Machine-learning estimates, not calculations

monoclinic hafnium dioxide, N on the O site adjacent to Sc on the Hf site (N_O–Sc_Hf) by ML-estimated DFT-HSE06 => binding energy (positive if they attract) (Fermi level at mid-gap) -0.4 eV
hexagonal gallium(III) nitride, In on the Ga site adjacent to Se on the N site (In_Ga–Se_N) by surrogate DFT-HSE06 => binding energy (positive if they attract) (In_Ga(0) + Se_N(+1) → In_Ga–Se_N(+1)) -0.19 eV
α-aluminium oxide (R-3c), In on the Al site adjacent to K on the Al site (In_Al–K_Al) by ML-predicted DFT-HSE06 => binding energy (positive if they attract) (In_Al(0) + K_Al(-2) → In_Al–K_Al(-2)) 0.11 eV
4H-SiC (P63mc), vacancy of C next to interstitial F by ML-predicted DFT-HSE06 => binding energy (positive if they attract) (v_C(+1) + F_i(-1) → v_C–F_i(0)) 2.56 eV